Al2Te2S (Imm2), at 300 K by ML-r2SCAN+rVV10 => heat capacity weighted anharmonic linewidth percent of frequency 1.0
LiBiNiO₄ (Imma) by ML-DFT (r2SCAN) => r2SCAN gap without the coupling 0.6 eV
KSr₃NbO₆ (R3̄c) by ML-DFT (r2SCAN) => ionic permittivity 13
Y₄Nb₉Zn₆In₉ (P3̄1m) by ML-DFT (r2SCAN) => interband ε2 (2 eV) 22